Formula & Space group & Method & Vibrational free energy (100 K) [meV/atom] \\
\hline
barium magnesium fluoride (Ba$_{3}$MgF$_{8}$) & I4/mmm & ML-r2SCAN & 34.8 \\
LaCu$_{2}$Ag$_{2}$ intermetallic & I4/mmm & ML-r2SCAN & 11.4 \\
O$_{3}$Rb$_{3}$Sb & P2$_{1}$3 & ML-r2SCAN & 30.7 \\
niobium antimonide (Nb$_{2}$Sb) & C2/m & ML-r2SCAN & 26.4 \\
Ba2CuInS4 & C222 & ML-r2SCAN & 22.9 \\
YTe & Fm-3m & ML-r2SCAN & 11.1 \\
NaLiTlAuF8 & P-1 & ML-r2SCAN & 44.5 \\
magnesium manganese potassium oxide (MgMnK$_{4}$O$_{8}$) & P-4 & ML-r2SCAN+rVV10 & 54.3 \\